Rough figures, taken from calculations and perturbed at random.

Based on approximate r²SCAN, the lowest energy found relative to the nearest-neighbour configuration for defects 4.36 Å apart in charge state 0 for a nearest-neighbor Si_{C}–Si_{C} pair in 4H-silicon carbide is estimated at about -0.1 eV.
System: a vacancy of O next to a vacancy of O in cubic Sc2O3 (Ia-3); functional: approximate r²SCAN; lowest energy found relative to the nearest-neighbour configuration for defects 4.24 Å apart in charge state +4: -0.07 eV.
Approximate r²SCAN lowest energy found relative to the nearest-neighbour configuration for defects 3.22 Å apart in charge state +3 for a nearest-neighbor Hf_{Al}–V_{O} pair in alpha-aluminum oxide (R-3c, no. 167): -0.24 eV.
If you need the lowest energy found relative to the nearest-neighbour configuration for defects 4.68 Å apart in charge state -1 for a nearest-neighbor Al_{Zn}–V_{Zn} pair in IGZO (P2/m, no. 10, ordered mixed crystal), approximate r²SCAN gives about 0.1 eV.
For a nearest-neighbor Mg_{Hf}–N_{O} pair in hafnia (Pca2₁, no. 29), we find the approximate r²SCAN lowest energy found relative to the nearest-neighbour configuration for defects 4.47 Å apart in charge state -3 to be -0.48 eV.
Applied to a nearest-neighbor Al_{Y}–Zr_{Y} pair in cubic yttria (Ia-3, no. 206), approximate r²SCAN gives the lowest energy found relative to the nearest-neighbour configuration for defects 5.31 Å apart in charge state +1 as about 0.33 eV.
We report the approximate r²SCAN lowest energy found relative to the nearest-neighbour configuration for defects 3.23 Å apart in charge state +2 for a nearest-neighbor Cl_{O}–In_{Zn} pair in wurtzite zinc(II) oxide (P6₃mc, no. 186) as about -0.3 eV.
This section concerns a nearest-neighbor Al_{Hf}–Ca_{Hf} pair in monoclinic hafnia, whose lowest energy found relative to the nearest-neighbour configuration for defects 4.54 Å apart in charge state -3 in approximate r²SCAN is about 0.1 eV.
As for a nearest-neighbor Al_{Y}–Zr_{Y} pair in cubic yttria, the lowest energy found relative to the nearest-neighbour configuration for defects 5.35 Å apart in charge state +1 with approximate r²SCAN comes out at about 0.28 eV.
Entry for F on O's site next to a vacancy of O in cubic Y2O3 (Ia-3): approximate r²SCAN lowest energy found relative to the nearest-neighbour configuration for defects 4.24 Å apart in charge state +3 = about 0.45 eV.
The approximate r²SCAN prediction for the lowest energy found relative to the nearest-neighbour configuration for defects 3.41 Å apart in charge state +2 of a nearest-neighbor F_{O}–Hf_{Al} pair in theta-aluminum oxide is -0.70 eV.
For a nearest-neighbor B_{Si}–Ge_{Si} pair in beta-silicon nitride, the approximate r²SCAN lowest energy found relative to the nearest-neighbour configuration for defects 3.89 Å apart in charge state -1 is 0.05 eV.
In the approximate r²SCAN description of a nearest-neighbor N_{O}–Ti_{Hf} pair in monoclinic hafnia, the lowest energy found relative to the nearest-neighbour configuration for defects 4.49 Å apart in charge state -1 is 0.34 eV.
Next is Ca on Al's site next to S on N's site in wurtzite AlN (P63mc), where approximate r²SCAN puts the lowest energy found relative to the nearest-neighbour configuration for defects 3.08 Å apart in charge state 0 at about -0.4 eV.
Within approximate r²SCAN, the lowest energy found relative to the nearest-neighbour configuration for defects 4.71 Å apart in charge state -2 for a nearest-neighbor Be_{Al}–C_{As} pair in B3 aluminum arsenide comes to -0.53 eV.
For the lowest energy found relative to the nearest-neighbour configuration for defects 4.98 Å apart in charge state 0 of a nearest-neighbor F_{O}–Lu_{Hf} pair in monoclinic hafnia (P2₁/c, no. 14), approximate r²SCAN yields 0.21 eV.
